Estimated by a model fitted to DFT

Crystal & Method & Remark & W_sep [J/m^2] \\
\hline
Fm-3m ScS(100) on Pnma Ir2Si(001) & surrogate r²SCAN+rVV10 & - & 2.3 \\
TaN-terminated TaN (10−11) (tungsten carbide type) covered by Sr (001) & surrogate r²SCAN+rVV10 & this method has passed no lab check, and failed one on pairs that react & 2 \\
Ca4P2O (001) deposited on BaMg2P2 (0001) & surrogate r²SCAN+rVV10 & - & 0.9 \\
YB6 (110) deposited on Ag2O (110) & surrogate r²SCAN+rVV10 & this method failed a lab check: work of separation & 2.4 \\